the GaP–a-La0.6Ta0.4O1.9 interface was studied in ML-r2SCAN with hybrid band edges (remark: a learned potential made the glass; this method failed a lab check), where its electron injection barrier equals 1.36 eV.
Within ML-r2SCAN with hybrid band edges, the 4H-SiC–a-Sr0.5Hf0.5O0.91N0.39 interface (remark: a learned potential made the glass; this method failed a lab check) is found to have an electron injection barrier of 0.06 eV.
amorphous Ho0.5Sc0.5O1.09N0.27 on Si was studied in ML-r2SCAN with hybrid band edges (remark: a learned potential made the glass; this method failed a lab check; 4f levels left out), where its electron injection barrier equals 1.37 eV.
Within ML-r2SCAN with hybrid band edges, amorphous Lu0.6Ta0.4O1.38N0.35 on GaN (remark: a learned potential made the glass; this method failed a lab check) is found to have an electron injection barrier of 1.17 eV.
the 4H-SiC–a-Ba0.8In0.2O1.1 interface was studied in ML-r2SCAN with hybrid band edges (remark: a learned potential made the glass; this method failed a lab check), where its electron injection barrier equals -0.62 eV.
the GaN–a-Ba0.6La0.4O1.2 interface was studied in ML-r2SCAN with hybrid band edges (remark: a learned potential made the glass; this method failed a lab check), where its electron injection barrier equals 1.09 eV.
Within ML-r2SCAN with hybrid band edges, amorphous Sc0.6Zr0.4O1.7 on monolayer WS2 (remark: a learned potential made the glass; this method failed a lab check) is found to have an electron injection barrier of 1.99 eV.
the InP–a-Hf0.6P0.4O2.2 interface was studied in ML-r2SCAN with hybrid band edges (remark: a learned potential made the glass; this method failed a lab check), where its electron injection barrier equals 3.62 eV.
Within ML-r2SCAN with hybrid band edges, the InP–a-TiO2 interface (remark: a learned potential made the glass; this method failed a lab check) is found to have an electron injection barrier of 1.18 eV.
Within ML-r2SCAN with hybrid band edges, the GaN–a-DySmO3 interface (remark: a learned potential made the glass; this method failed a lab check; 4f levels left out) is found to have an electron injection barrier of 1.24 eV.
the GaAs–a-Ga0.8Zr0.2O1.6 interface was studied in ML-r2SCAN with hybrid band edges (remark: a learned potential made the glass; this method failed a lab check), where its electron injection barrier equals 0.39 eV.
Within ML-r2SCAN with hybrid band edges, the single-layer MoTe2–a-Nb0.7Hf0.3O2.35 interface (remark: a learned potential made the glass; this method failed a lab check) is found to have an electron injection barrier of 0.07 eV.
Within ML-r2SCAN with hybrid band edges, the 4H-SiC–a-Bi0.7Ba0.3O1.35 interface (remark: a learned potential made the glass; this method failed a lab check) is found to have an electron injection barrier of -0.62 eV.
Within ML-r2SCAN with hybrid band edges, amorphous Hf0.9Al0.1O1.19N0.51 on GaN (remark: a learned potential made the glass; this method failed a lab check) is found to have an electron injection barrier of 1.17 eV.
amorphous Si0.9Zn0.1O1.9 on 4H-SiC was studied in ML-r2SCAN with hybrid band edges (remark: a learned potential made the glass; this method failed a lab check), where its electron injection barrier equals 2.39 eV.
the GaAs–a-BLaO3 interface was studied in ML-r2SCAN with hybrid band edges (remark: a learned potential made the glass; this method failed a lab check), where its electron injection barrier equals 2.70 eV.
Within ML-r2SCAN with hybrid band edges, the InGaAs2–a-Sc0.9Si0.1O1.55 interface (remark: a learned potential made the glass; this method failed a lab check) is found to have an electron injection barrier of 2.99 eV.
Within ML-r2SCAN with hybrid band edges, amorphous Hf0.6Dy0.4O1.8 on AlGaAs2 (remark: a learned potential made the glass; this method failed a lab check; 4f levels left out) is found to have an electron injection barrier of 1.34 eV.
Within ML-r2SCAN with hybrid band edges, amorphous Si0.7Sc0.3O1.85 on 4H-SiC (remark: a learned potential made the glass; this method failed a lab check) is found to have an electron injection barrier of 2.33 eV.
Within ML-r2SCAN with hybrid band edges, the InAlAs2–a-CuO interface (remark: a learned potential made the glass; this method failed a lab check) is found to have an electron injection barrier of 0.57 eV.
the GaN–a-Ca0.6Sn0.4O1.02N0.25 interface was studied in ML-r2SCAN with hybrid band edges (remark: a learned potential made the glass; this method failed a lab check), where its electron injection barrier equals -0.16 eV.
Within ML-r2SCAN with hybrid band edges, the GaN–a-Lu0.7Al0.3O0.91N0.39 interface (remark: a learned potential made the glass; this method failed a lab check) is found to have an electron injection barrier of 1.15 eV.
the Si–a-YO0.91N0.39 interface was studied in ML-r2SCAN with hybrid band edges (remark: a learned potential made the glass; this method failed a lab check), where its electron injection barrier equals 0.98 eV.
the GaN–a-Ta0.9Pd0.1O2.45 interface was studied in ML-r2SCAN with hybrid band edges (remark: a learned potential made the glass; this method failed a lab check), where its electron injection barrier equals 1.09 eV.
Within ML-r2SCAN with hybrid band edges, the GaN–a-Ti0.8Eu0.2O1.9 interface (remark: a learned potential made the glass; this method failed a lab check) is found to have an electron injection barrier of 0.75 eV.
the GaN–a-Al0.5Zr0.5O1.5N0.17 interface was studied in ML-r2SCAN with hybrid band edges (remark: a learned potential made the glass; this method failed a lab check), where its electron injection barrier equals 1.63 eV.
the GaN–a-Nd0.7Mg0.3O1.35 interface was studied in ML-r2SCAN with hybrid band edges (remark: a learned potential made the glass; this method failed a lab check; 4f levels left out), where its electron injection barrier equals 1.36 eV.
the GaN–a-AlO1.71Sr0.19 interface was studied in ML-r2SCAN with hybrid band edges (remark: a learned potential made the glass; this method failed a lab check), where its electron injection barrier equals 2.46 eV.
amorphous Sn1O1.71N0.19 on GaN was studied in ML-r2SCAN with hybrid band edges (remark: a learned potential made the glass; this method failed a lab check), where its electron injection barrier equals -1.07 eV.
Within ML-r2SCAN with hybrid band edges, amorphous B0.6Sc0.4O1.5 on Si (remark: a learned potential made the glass; this method failed a lab check) is found to have an electron injection barrier of 2.27 eV.
Within ML-r2SCAN with hybrid band edges, amorphous B0.6Si0.4O1.46N0.16 on 4H-SiC (remark: a learned potential made the glass; this method failed a lab check) is found to have an electron injection barrier of 3.47 eV.
Within ML-r2SCAN with hybrid band edges, the GaN–a-In0.8Hf0.2O1.37N0.15 interface (remark: a learned potential made the glass; this method failed a lab check) is found to have an electron injection barrier of -1.10 eV.